A fitted model's guesses (not calculations).

compound, space group, case, method, median relaxation time of heat-carrying phonons [ps]
CoLuO3, Pnma, T = 300 K, ML-r²SCAN+U, 21.8
Sn7GeTe7N8, Cc, T = 300 K, ML-r²SCAN+rVV10, 16.7
Ca10As6O24S, P-3, T = 300 K, ML-r2SCAN, 2.50
BiCa2Ba2PO, I4mm, T = 300 K, ML-r²SCAN+rVV10, 17.1